Properties predicted by machine learning for materials that may not exist (not first-principles results):

We ran ML-r2SCAN on a largely disordered PbTa gate on a-Al2O3 (remark: a learned potential made the glass) and found that its rigid work of separation is 0.6 J m⁻².